amorphous silicon hafnium zinc oxide (Si$_{0.56}$Hf$_{0.29}$Zn$_{0.15}$O$_{1.85}$) by ML-r2SCAN+rVV10 (remark: a learned potential made the glass) => formation energy -3.02 eV atom⁻¹